Surrogate-model predictions

## baddeleyite-type hafnium(IV) oxide, tungsten dopant on a hafnium site next to a tungsten dopant on a hafnium site
surrogate HSE results
remark: shallow levels aren't counted
transition level ε(0/−) measured down from the CBM: 0.9 eV

## beta-Si3N4 (space group P63/m), C on Si's site next to interstitial Na
ML-estimated HSE results
pairing energy (EF at the VBM, > 0 is attractive): 0.2 eV

## garnet Y3Al5O12 (space group Ia-3d, No. 230), oxygen-vacancy-assisted migration of oxygen-site arsenic, charge state -1
ML-predicted r²SCAN results
migration barrier: 3.61 eV

## magnesium monoxide (MgO), oxygen vacancy defect next to an interstitial copper atom
ML-HSE results
remark: shallow levels aren't counted
transition level ε(0/−) measured from the VBM: 6.06 eV

## 2H-MoS2 (space group P63/mmc), C on S's site next to interstitial vanadium (V, which isn't a vacancy)
ML-estimated HSE results
remark: shallow levels aren't counted
transition level ε(+/0) measured from the VBM: 0.62 eV

## aluminium nitride (AlN), titanium dopant on an aluminum site next to an interstitial hydrogen atom
ML-HSE results
pairing energy (Ti_Al⁻ + H_i⁻ ⇌ (Ti_Al-H_i)²⁻, > 0 is attractive): 0.02 eV

## quartz (silicon(IV) oxide) (space group P3_221, No. 154), aluminum dopant on a silicon site next to a sodium dopant on a silicon site
surrogate HSE results
remark: shallow levels aren't counted
transition level ε(3−/4−) measured from the VBM: 5.18 eV

## 4H-SiC (space group P63mc), F on C's site next to W on C's site
ML-HSE results
remark: shallow levels aren't counted
transition level ε(2+/+) measured from the VBM: 1.81 eV